Machine-learning estimates, not calculations

{"formula": "monoclinic HfO2", "sg": "P21/c", "case": "Se on O's site next to interstitial Be", "xc": "estimated HSE06", "pair binding energy for neutral defects (energy cost of separating the pair) [eV]": 0.47}
{"formula": "diamond-cubic Ge", "sg": "Fd-3m", "case": "Si on Ge's site next to Te on Ge's site", "xc": "ML-estimated HSE06", "pair binding energy for Si_Ge^0 + Te_Ge^+2 -> (Si_Ge-Te_Ge)^+2 (energy cost of separating the pair) [eV]": -0.08}
{"formula": "wurtzite ZnO", "sg": "P63mc", "case": "Mo on Zn's site next to interstitial vanadium (V, which isn't a vacancy)", "xc": "estimated HSE06", "pair binding energy for neutral defects (energy cost of separating the pair) [eV]": -0.01}
{"formula": "baddeleyite (zirconium(IV) oxide)", "case": "defect pair of H at an interstitial site and Te replacing O", "xc": "ML-HSE06", "pair binding energy for Fermi level at the host's own trapped hole's level (energy cost of separating the pair) [eV]": -0.6}
{"formula": "4H-carborundum", "sg": "P63mc", "case": "defect pair of Be at an interstitial site and Al replacing C", "xc": "ML-estimated HSE06", "pair binding energy for EF = Ev + Eg/2 (energy cost of separating the pair) [eV]": 2.07}
{"formula": "sapphire (aluminum(III) oxide)", "case": "defect pair of Ge replacing Al and Fe replacing Al", "xc": "ML-HSE06", "pair binding energy for neutral defects (energy cost of separating the pair) [eV]": 2.32}
{"formula": "monoclinic indium gallium zinc oxide", "sg": "P2/m", "case": "defect pair of an In monovacancy and B replacing Ga, atomically ordered alloy", "xc": "surrogate HSE06", "pair binding energy for p-type limit, EF = Ev (energy cost of separating the pair) [eV]": 0.76}
{"formula": "wurtzite gallium mononitride", "sg": "P63mc", "case": "defect pair of Br replacing N and B replacing Ga", "xc": "ML-estimated HSE06", "pair binding energy for n-type limit, EF = Ec (energy cost of separating the pair) [eV]": 1.29}
{"formula": "alpha-quartz SiO2", "sg": "P3221", "case": "Cu on Si's site next to interstitial H", "xc": "ML-estimated HSE06", "pair binding energy for neutral defects (energy cost of separating the pair) [eV]": 6.35}